We used a machine-learned model to estimate what the named method would give for every value below; these are not calculations or measurements. Some random noise has been added.

For a complex of one vacancy and two Se and two Bi on adjoining lattice sites in Si-I, we find the surrogate HSE06 hybrid DFT overall cluster binding energy (all species neutral, positive when more stable than the fully separated parts) to be about 9.12 eV.
In this work, the binding energy (positive if they attract) (between neutral defects) for the Li-Fe pair (LiGe–FeGe) in zinc-blende Si0.5Ge0.5 (F-43m, an ordered alloy) at the surrogate HSE06 hybrid DFT level is 1.0 eV.
In the case of a layer of Pt(001) on a substrate of ZrO2(001) (tetragonal zirconia structure) with 3.1 atoms/nm² of titanium sandwiched between them (remark: this method failed a lab check: a work of adhesion's change between two substrates), the interfacial work of separation from surrogate r2SCAN+rVV10 is 1.9 J/m^2.
The surrogate r2SCAN meta-GGA functional places the impurity-modified work of separation for HfC(110) (rock salt structure) covered first with carbon impurities at 6.1e14 cm⁻² and then with In(101) (remark: not checked against measurements) at 1.03 J/m^2.
What does surrogate HSE06 hybrid DFT give for the binding energy (positive if they attract) (between neutral defects) of As on N's site next to As on N's site in wurtzite AlN (P63mc)? 0.4 eV.
The segregation energy (dopant energy at the best interface site minus that inside the semiconductor) obtained with surrogate r2SCAN meta-GGA for an interstitial platinum atom at the Hf4CuSi4/Si(110) interface (remark: an idealized interface) is -3.1 eV.
Based on surrogate r2SCAN+rVV10, the work of adhesion (energy per area to part the interface into relaxed surfaces, leaving the impurity where the energy is lower) for the interface between Na(110) and TiSi2(001) (C54 structure) containing 10.2 atoms/nm² of nitrogen (remark: this method has passed no lab check, and failed one on pairs that react) is estimated at 1.1 J/m^2.
The work of separation that surrogate r2SCAN+rVV10 assigns to a layer of Cu(111) on a substrate of Li2SiO3(100) (lithium metasilicate structure) with boron impurities at 8.1e14 cm⁻² sandwiched between them (remark: this method failed a lab check: a work of adhesion's change between two substrates) is 1.0 J/m^2.
Surrogate r2SCAN meta-GGA relaxed work of adhesion for the In(101)/NiSi(011) (MnP structure) junction incorporating 13.1 hydrogen atoms per square nanometre (remark: not checked against measurements): 0.05 J/m^2.
For the VSi2/Si(110) heterointerface hosting the Sc_i defect (remark: an idealized interface), the segregation energy (minimum dopant energy over interface sites minus its energy within the semiconductor) expected from surrogate r2SCAN meta-GGA is about -2.6 eV.
The surrogate HSE06 hybrid DFT prediction for the binding energy for neutral defects (positive = bound) of Ca on B's site next to interstitial F in h-BN (P63/mmc) is 2.14 eV.
For one hydrogen atom in an interstitial position attached to the vacancy-centred InV cluster in diamond-cubic Ge (Fd-3m), we find the surrogate HSE06 hybrid DFT trap binding energy (last interstitial only, all species neutral, positive if trapped) to be 2.0 eV.
If surrogate r2SCAN meta-GGA is used for a single lithium interstitial at the interface that Si(110) forms with V (remark: an idealized interface), the resulting minimum segregation energy (interface minus semiconductor interior, at the most favourable site) is about -0.4 eV.
In this work, the work of separation for the Na(110)-on-B-terminated ZrB2(0001) (aluminium diboride structure) interface carrying nitrogen impurities at 3.8e14 cm⁻² (remark: not checked against measurements) at the surrogate r2SCAN meta-GGA level is 1.27 J/m^2.
We report the surrogate r2SCAN+rVV10 relaxed work of separation (impurity left on the energetically preferred surface) for a film of Ag(111) on Hf-terminated HfB2(0001) (aluminium diboride structure) with chlorine at 0.44 monolayer coverage at the interface (remark: this method has passed no lab check, and failed one on pairs that react) as 0.5 J/m^2.
For an interstitial hydrogen atom added to a complex of one vacancy and three N on adjoining lattice sites in diamond cubic elemental silicon (remark: all defects neutral), we find the surrogate HSE06 hybrid DFT interstitial trapping energy to be 3.1 eV.
